Learned estimates of DFT results for known or invented materials (not first-principles results):

Formula  Space group  Theory  Refractive index at 589 nm
MgMnGe4O10  #130  ML-r2SCAN+U shifted to the HSE06 gap  1.78
C4H12LaKS12Sr  #1  ML-r2SCAN+rVV10 shifted to the HSE06 gap  1.98
Mn4V2O9  #4  ML-r2SCAN shifted to the HSE06 gap  2.63
AsOS2  P1  ML-r2SCAN+rVV10 shifted to the HSE06 gap  2.50
MgCa(O2)2  #5  ML-r2SCAN shifted to the HSE06 gap  1.74
AgLiPbCl4  Imma  ML-r2SCAN shifted to the HSE06 gap+SOC  2.00
BaSrGeO4  #11  ML-r2SCAN+rVV10 shifted to the HSE06 gap  1.79
C6H8Cl2As4O8  P21/c  ML-r2SCAN+rVV10 shifted to the HSE06 gap  1.86